Crystal	Symmetry	Theory	Width of hyperbolic range [eV]
La5Pt4Pd	P4/nbm	ML-DFT (r2SCAN)	0.000
La2RhPd3Sb4	P-4m2	ML-DFT (r2SCAN)	0.000
SrNi2Sn4Ru4Pt7	Pmm2	ML-DFT (r2SCAN)	0.000
Ba2Dy2Ge12IrPd	Cmc2_1	ML-DFT (r2SCAN)	0.000
Hf4Zr13Rh31	P-3m1	ML-DFT (r2SCAN)	0.000
CuAu4Sn	Pmmm	ML-DFT (r2SCAN)	0.000
AgRhSi	Pnma	ML-DFT (r2SCAN)	0.000
Li5Ca8Nb2SnN	R3m	ML-r2SCAN+rVV10	0.000
Mg4Rh2In5	P-6m2	ML-DFT (r2SCAN)	0.000
TaGeO3	R3m	ML-r2SCAN+rVV10	1.007
Tb3Zn2CdTe3Se3	R3m	ML-r2SCAN+rVV10	0.432
Zr3CrRu2Rh2	P4/mmm	ML-DFT (r2SCAN)	0.000